| formula | space group | method | result |
|---|---|---|---|
| Ga₂MgLa₈ | Immm | ML-r²SCAN | plasma energy 2.4 eV |
| KAlBi | P4/nmm | ML-r²SCAN | plasma energy 3.5 eV |
| SnGaCo | F4̄3m | ML-r²SCAN | plasma energy 6.3 eV |
| Pd₂Ni₂ZrMg₃ | Fmm2 | ML-r²SCAN | plasma energy 4.3 eV |
| GaRh₃Hf₂ | P3̄m1 | ML-r²SCAN | plasma energy 3.4 eV |
| V₄GaTe₄Se₄ | F4̄3m | ML-r2SCAN+rVV10 | plasma energy 0.5 eV |
| FeMn4In | F-43m | ML-r²SCAN | plasma energy 2.2 eV |
| Li2HgBr | Cmcm | ML-r2SCAN+rVV10 | plasma energy 3.9 eV |
| RuPdIn2 | Fm-3m | ML-r²SCAN | plasma energy 4.9 eV |
| Mo₃W₄V | Immm | ML-r2SCAN, from the Fermi surface | ⟨ωp⟩ 6.7 eV |
| CoFeMn₃P₄ | P4/nmm | ML-r²SCAN | plasma energy 2.5 eV |
| thallium(I) sulfide | P3̄m1 | ML-r2SCAN+rVV10 | plasma energy 1.4 eV |
| Rh3Sn5As | P2/m | ML-r²SCAN | plasma energy 3.8 eV |
| Ga₃Y₅ | Ibam | ML-r²SCAN | plasma energy 1.5 eV |
| Cu₁₂Co₂Zn₂Ca₈Si₃ | P3̄m1 | ML-r²SCAN | plasma energy 2.6 eV |
| SnGeSb2Ir8Pt4 | Immm | ML-r²SCAN | plasma energy 3.6 eV |
| La₇BaAs₁₆ | R3̄m | ML-r²SCAN | plasma energy 2.6 eV |
| La₇Y₈GePd₄₈ | P4/mmm | ML-r²SCAN | plasma energy 3.2 eV |
| PNbN₂ | P6̄m2 | ML-r2SCAN, from the Fermi surface | ⟨ωp⟩ 2.2 eV |
| CaLa3Se4 | Cmmm | ML-r²SCAN | plasma energy 4.0 eV |
| Ti2Zn2In4CuSn3 | P-62m | ML-r²SCAN | plasma energy 3.5 eV |
| YSrGe₁₂ | P6̄m2 | ML-r²SCAN | plasma energy 5.0 eV |
| AlPd₄₈P₁₅ | Cm | ML-r²SCAN | plasma energy 2.4 eV |
| AlNb₂SiAs₂ | P4̄m2 | ML-r²SCAN | plasma energy 3.1 eV |
| Fe3Co | P2/m | ML-r²SCAN | plasma energy 6.2 eV |
| Ru2IrGa8 | P42mc | ML-r²SCAN | plasma energy 2.8 eV |
| GaNi₂Ba₂ | P3̄m1 | ML-r2SCAN+rVV10 | plasma energy 3.3 eV |
| In₅Ag₅Mg₂ | Pmmm | ML-r²SCAN | plasma energy 6.3 eV |
| LaY3Hf | Pm-3m | ML-r²SCAN | plasma energy 2.9 eV |
| Ni₉Al₁₂Sc₂Mg₃Y₄ | Pm | ML-r²SCAN | plasma energy 3.3 eV |
| ordered Sr₀.₆Ca₀.₄Sn₀.₈Ge₂.₂ | Pmm2 | ML-r²SCAN | plasma energy 3.8 eV |
| ZrTi₃Ni₄SbRu | Cmmm | ML-r²SCAN | plasma energy 2.7 eV |